Output of a DFT surrogate for real and hypothetical materials (not first-principles results).

ML-HSE gives Ba3Nb6Ge4O26 (P-62m) an ε_∞ of 4.11.
ML-r²SCAN predicts that monoclinic GdAlO3 (No. 11) has an ε_∞ of 3.46.
ML-r²SCAN gives Hf3Sn2PdO12 (P21/c) an ε_elec from r2SCAN of 5.35.
ML-HSE predicts that rhombohedral AuInO2 (No. 166) has an ε_∞ of 5.20.
ML-r²SCAN predicts that hexagonal Na5ZnBr4F3 (No. 194) has an ε_elec from r2SCAN of 2.59.
ML-r2SCAN+U and HSE06 predicts that triclinic EuMg2P4PdO14 (No. 2) has an ε_∞ of 3.03.
ML-HSE gives NLi4Pr(SO4)2 (P21/m) an ε_∞ of 2.74.
ML-HSE predicts that orthorhombic AgHgSeBr (No. 51) has an ε_∞ of 5.37.
ML-HSE predicts that tetragonal Zn2SnS4 (No. 82) has an ε_∞ of 5.54.
ML-PBEsol+U gives monoclinic La2HfCoW3O14 (No. 7) an ε_∞ of 5.49.
ML-HSE gives cubic MgHg2As5P (No. 198) an ε_∞ of 12.3.
ML-HSE gives monoclinic BaSr3Sb2Rh2O12 (No. 8) an ε_∞ of 5.02.
ML-r2SCAN+U and HSE06 predicts that orthorhombic Ca2Fe2O5 (No. 69) has an ε_∞ of 4.28.
ML-r²SCAN gives rhombohedral CaGe3Se4 (No. 160) an ε_elec from r2SCAN of 17.1.
ML-HSE gives La3LuP3Pb5ClO18 (P63/m) an ε_∞ of 3.96.
ML-HSE predicts that rhombohedral Cs4KLiFe2F12 (No. 166) has an ε_∞ of 2.22.
ML-r2SCAN and r2SCAN+rVV10 gives Fr2Cs2Br2O (P4/mmm) an ε_∞ of 2.88.
ML-HSE gives triclinic Mg3MnCdCu3F20 (No. 1) an ε_∞ of 2.48.
ML-r2SCAN+rVV10 and PBEsol+U predicts that triclinic Fe2SbPdBr6 (No. 2) has an ε_∞ of 6.70.
ML-r2SCAN and HSE06 gives cubic CsFe2CuF9 (No. 221) an ε_∞ of 2.45.
ML-HSE predicts that I3Cl (Cmc21) has an ε_∞ of 5.72.
ML-r²SCAN gives orthorhombic TlAlO2 (No. 33) an ε_∞ of 4.42.
ML-r²SCAN gives Sn2Sb2Te4ClF (P21/m) an ε_elec from r2SCAN of 15.5.
ML-r²SCAN predicts that Pb3HfO8 (P2/c) has an ε_∞ of 6.11.
ML-HSE gives tetragonal KYS2 (No. 141) an ε_∞ of 4.38.
ML-r2SCAN+U and HSE06 predicts that orthorhombic Y2BiFeO7 (No. 74) has an ε_∞ of 4.82.
ML-r²SCAN gives hexagonal SrIn2O4 (No. 173) an ε_∞ of 3.68.
ML-r²SCAN gives tetragonal CoGe10Te4S17 (No. 82) an ε_elec from r2SCAN of 6.12.
ML-r2SCANh gives monoclinic BaGeO2(SO4) (No. 11) an ε_∞ of 2.81.
ML-r²SCAN gives trigonal Nd2O2Se (No. 164) an ε_∞ of 5.24.
ML-r²SCAN predicts that ZrSeS2 (P21/m) has an ε_elec from r2SCAN of 7.96.
ML-r2SCAN and HSE06 predicts that monoclinic MgCuGe3O8 (No. 12) has an ε_∞ of 3.43.